According to ML-r2SCAN meta-GGA, CaRu(BO3)2 (No. 148) has a B0 of 136 GPa.
At the ML-r2SCAN meta-GGA level, Ta3Al4B4 (No. 139) shows a B0 of 192 GPa.
According to ML-r2SCAN meta-GGA, CdCrRh4In2 (No. 127) has a B0 of 170 GPa.
According to ML-r2SCAN meta-GGA, Sr2Pd4AsP3 (No. 187) has a B0 of 103 GPa.
According to ML-r2SCAN meta-GGA, URh5Zn2 (No. 139) has a B0 of 205 GPa.
At the ML-r2SCAN meta-GGA level, Pr2SnTe (No. 15) shows a B0 of 54 GPa.
At the ML-r2SCAN meta-GGA level, Sr2MgGe2O7 (P-421m) shows a B0 of 82 GPa.
At the ML-r2SCAN meta-GGA level, CaCe2H6 (No. 71) shows a B0 of 59 GPa.
At the ML-r2SCAN meta-GGA level, Ta8RhZn2 (No. 12) shows a B0 of 195 GPa.
According to ML-r2SCAN meta-GGA, MgBe7Ge8N16 (P1) has a B0 of 198 GPa.
At the ML-r2SCAN meta-GGA level, CaIn2GeSi (No. 156) shows a B0 of 53 GPa.
At the ML-r2SCAN meta-GGA level, SrMgP2Ir4 (No. 44) shows a B0 of 161 GPa.